formula, symmetry, functional, result
MgCd₂ZnS₄, I4̄, ML-r2SCAN+rVV10 and r2SCAN, intensity of the strongest IR band 771 km/mol
MgAgAs, P6₃/mmc, ML-r2SCAN, vibrational Helmholtz free energy at 1000 K -475 meV atom⁻¹